1. glassy Mo-Ta-Si (34 at.% Ta and 7 at.% Si, balance Mo): ML-r2SCAN (remark: a learned potential made the glass; the modulus is about 15% above a fully relaxed glass's) elastic modulus 168 GPa
2. phosphorus gallium aluminum oxide glass (Ga/(P+Ga+Al) = 0.25, Al/(P+Ga+Al) = 0.22): ML-r²SCAN+rVV10 (remark: a learned potential made the glass) elastic modulus 63 GPa
3. aluminum zirconium lanthanum oxide glass (Zr/(Al+Zr+La) = 0.35, La/(Al+Zr+La) = 0.18): ML-r²SCAN+rVV10 (remark: a learned potential made the glass) elastic modulus 123 GPa
4. glassy Fe-Al-Si (27 at.% Al and 19 at.% Si, balance Fe): ML-r2SCAN (remark: a learned potential made the glass; the modulus is about 15% above a fully relaxed glass's) elastic modulus 153 GPa
5. Se-Sb-As glass (25 at.% Sb and 9 at.% As, balance Se): ML-r²SCAN+rVV10 (remark: a learned potential made the glass) elastic modulus 18.2 GPa
6. zinc silicon indium oxide glass (Si/(Zn+Si+In) = 0.33, In/(Zn+Si+In) = 0.19): ML-r²SCAN+rVV10 (remark: a learned potential made the glass) elastic modulus 86 GPa
7. tantalum magnesium zirconium hafnium oxide glass (Mg/(Ta+Mg+Zr+Hf) = 0.33, Zr/(Ta+Mg+Zr+Hf) = 0.1, Hf/(Ta+Mg+Zr+Hf) = 0.07): ML-r²SCAN+rVV10 (remark: a learned potential made the glass) elastic modulus 112 GPa
8. lanthanum zirconium hafnium oxide glass (Zr/(La+Zr+Hf) = 0.25, Hf/(La+Zr+Hf) = 0.07): ML-r²SCAN+rVV10 (remark: a learned potential made the glass) elastic modulus 93 GPa